Formula  Symmetry  Functional  Result
La2CrCo3As4  No. 115  ML-r2SCAN  plasma energy 2.8 eV
Sr4Zn3Ge  C2/m  ML-r2SCAN  plasma energy 2.4 eV
MoCo3Ga2  No. 123  ML-r2SCAN  plasma energy 4.0 eV
Ta2W3Si10  No. 12  ML-r2SCAN  plasma energy 2.6 eV
Zr8Te3Pd4N9  No. 11  ML-r2SCAN  plasma energy 2.3 eV
Hf3ZnPd5Rh3  No. 1  ML-r2SCAN  plasma energy 3.3 eV
Ca3LaY4  No. 123  ML-r2SCAN  plasma energy 1.9 eV
P3Zn8  No. 71  ML-r2SCAN  plasma energy 3.9 eV
Al2MoAu  No. 123  ML-r2SCAN  plasma energy 4.8 eV
Sc3PdMo3  No. 12  ML-r2SCAN  plasma energy 2.7 eV
Mn3Sn2N2  No. 139  ML-r2SCAN  plasma energy 3.8 eV
BaNi3Si2  No. 194  ML-r2SCAN  plasma energy 4.8 eV
SrAg2Ir3  Cmcm  ML-r2SCAN  plasma energy ħω_p (r2SCAN) 3.2 eV
CaAg4Al8Ge  No. 162  ML-r2SCAN  plasma energy 4.8 eV
Ta5TiP3Rh  No. 165  ML-r2SCAN  plasma energy 2.7 eV
CeCoAl4  Pmma  ML-r2SCAN  plasma energy 1.5 eV